# Predictions of a model fitted to DFT for real and hypothetical materials (not calculations)

YZr5Zn6 (Immm), (001) surface / ML-r²SCAN / work function Φ 3.87 eV